ordered Hf0.5Zr0.5FeSb [P-4m2, No. 115] by ML-r²SCAN -> G-modulus 70 GPa
Ba2OF2 [Ibam, No. 72] by ML-HSE06 -> predicted energy gap 4.42 eV
AlSb(110)–TaPd3 interface by ML-r²SCAN -> interface energy 0.06 J m-2
(131)-oriented vanadium diantimonide surface [C2/m, No. 12] by ML-r²SCAN -> work function Φ 4.64 eV
InNaLa2S4 [Cmcm, No. 63] by ML-r²SCAN -> effective hole mass 1.01 m_e
monolayer SnS2 on Pt(111) by ML-r2SCAN+rVV10 with HSE06 band edges (remark: this method failed a lab check) -> Ec − EF at the interface 0.33 eV
(111)-oriented NbLaSr2O6 surface [P2_1/c, No. 14] by an ML model of the study of adsorption in HSE06+D4 (starting from r2SCAN+rVV10's structures) -> ΔE_ads of O (HSE06-D4) 1.83 eV
PdTi2S4 [Fd-3m] by ML-r²SCAN -> intraband plasma frequency 1.23 eV
SnCdCu2SeS3 [Cm, No. 8], Si_i center by an ML model of the study of a defect (r2SCAN, against HSE06's band edges) (remark: further charges may be stable) -> formation energy of the defect with the Fermi level at mid-gap, under growth conditions that favour it 3.36 eV
(010)-oriented Ca6In3SiAg4 surface [Pm, No. 6] by ML-r²SCAN -> specific surface energy 0.81 J m-2
(001)-oriented CuScO2 surface [P-4m2, No. 115] by ML-r2SCAN+U+rVV10 -> ionization potential (IP) 5.52 eV
AcSr2TlCl8 [I-4m2, No. 119] by ML-r²SCAN -> effective hole mass 1.76 m_e
a-Si0.6Ba0.4O1.6 on a 4H-SiC substrate by ML-r2SCAN with hybrid band edges (remark: a learned potential made the glass; this method failed a lab check) -> ΔEc (Si0.6Ba0.4O1.6 minus 4H-SiC) 1.75 eV
WTi5B9 [Cmcm, No. 63] by ML-r²SCAN -> bulk modulus B 271 GPa
InBaO3 [C2/m, No. 12], pair of Ba_In and In_Ba antisite defects, charge: 0 by ML-r²SCAN -> swap energy ΔE_swap for two nearby atoms 2.50 eV
NbSiSe [P4/nmm, No. 129] by ML-r2SCAN+rVV10 -> formation energy from the elements -0.74 eV per atom